Rough figures, taken from calculations and perturbed at random

approximate HSE06 gives a defect pair of a nitrogen substitutional on oxygen and a vacant oxygen site in monoclinic hafnia an E_bind (positive if bound) for Fermi level in the middle of the gap of 0.87 eV.
approximate HSE06 predicts that a defect pair of a germanium substitutional on aluminum and a lanthanum substitutional on aluminum in sapphire (aluminum oxide) has an E_bind (positive if bound) for Fermi level in the middle of the gap of 0.31 eV.
approximate HSE06 gives migration of the palladium interstitial in Y₃Al₅O₁₂ (YAG) (Ia3̄d) (garnet, neutral) a barrier to long-range migration in three dimensions of 0.66 eV.
approximate HSE06 predicts that a defect pair of a zinc substitutional on gallium and a vacant arsenic site in zinc-blende gallium arsenide (remark: the host may rearrange around Zn_Ga–v_As(-2); v_As can rearrange into a lower defect) has an E_bind (positive if bound) for (Zn_Ga-Va_As)²⁻ formed from Zn_Ga⁻ + Va_As⁻ of 0.16 eV.
approximate HSE06 predicts that La on Hf's site next to P on Si's site in HfSiO4 (I41/amd) has an E_bind (positive if bound) for (La_Hf-P_Si)⁺ formed from La_Hf⁰ + P_Si⁺ of 0.2 eV.
approximate HSE06 predicts that a defect pair of a hafnium substitutional on indium and a magnesium substitutional on indium in cubic indium(III) oxide has an E_bind (positive if bound) for Fermi level at the conduction band minimum of 0.33 eV.
approximate HSE06 predicts that a defect pair of a carbon substitutional on nitrogen and a germanium substitutional on aluminum in wurtzite aluminum nitride (P6₃mc) has an E_bind (positive if bound) for neutral pair from neutral constituents of 4.74 eV.
approximate HSE06 gives a defect pair of an aluminum substitutional on boron and a carbon substitutional on boron in h-boron nitride (P6₃/mmc) a trap level Et − Ev (+/0) of 3.67 eV.